Estimated by a model fitted to DFT

Crystal, Method, Remark, Work of separation [J/m²]
film of LaBi(100) on TiSi2(010) (Cmcm), ML-r2SCAN+rVV10, -, 1.49
film of NiCl2(0001) on Ba2PbO4(110), ML-r2SCAN+rVV10, -, 0.29
Al(111)/TiAl-terminated Ti3AlC(111) interface, ML-r2SCAN+rVV10, "this method has passed no lab check, and failed one on pairs that react", 3.23
film of Pd7Se4(010) on Li3As(10-11), ML-r2SCAN+rVV10, this method failed a lab check: work of separation, 1.81
film of Cu(110) on RbYS2(0001), ML-r2SCAN+rVV10, this method failed a lab check: work of separation, 0.32
film of Sr2TiO4(001) on Ge(110), ML-r2SCAN+rVV10, -, 0.81
film of Co2MnSi(110) on TaRu(101), ML-r2SCAN+rVV10, -, 4.44
Fd-3m LaMg2(111) on P-6m2 NbN(10-10), ML-r2SCAN+rVV10, -, 2.53
film of Y3Ge5(010) on Ag3AsSe3(11-20), ML-r2SCAN+rVV10, this method failed a lab check: work of separation, 1.38
I41/amd Mg2NF(001) on Fm-3m BaS(100), ML-r2SCAN+rVV10, -, 0.59
P63/mmc Hf(10-11) on I4/mcm Ta2B(101), ML-r2SCAN+rVV10, -, 4.34
film of CaMg2Bi2(0001) on Ba2NF(01-12), ML-r2SCAN+rVV10, -, 0.75
film of triclinic HfZrO4(001) [baddeleyite (001)] on BaI2(100), ML-r2SCAN+rVV10, -, 0.71
film of Dy(0001) on BeO2H2(101), ML-r2SCAN+rVV10, this method failed a lab check: work of separation, 1.2
film of PdS2(001) on GaP(110), ML-r2SCAN+rVV10, -, 0.33
film of ZrRu(100) on PtS(001), ML-r2SCAN+rVV10, this method failed a lab check: work of separation, 4.05